Learned estimates of DFT results for materials that may not exist (not first-principles results).

CuMgScSe3 in Cmcm, Cu vacancy, in the growth that favours it most / ML-r2SCAN with HSE06 band edges (remark: further charges may be stable) / defect formation energy at mid-gap -0.2 eV
Ba₂CuInS₄ in Pna2₁, Na-on-Ba substitution / an ML model of the study of a defect (r2SCAN+rVV10, against HSE06's band edges, with one trapped carrier's self-interaction removed) (remark: further charges may be stable) / defect formation energy at mid-gap under the most favorable growth conditions 0.0 eV
ZnSnP₂ in I-42d, In-on-Zn substitution, in the growth environment that most promotes this defect / ML-r2SCAN+rVV10 with HSE06 band edges (remark: further charges may be stable) / defect formation energy at mid-gap 0.3 eV
MgHfF₆ in Cmme, Cr-on-Mg substitution, in the growth environment that most promotes this defect / ML-r2SCAN with HSE06 band edges (remark: further charges may be stable) / defect formation energy at mid-gap -0.2 eV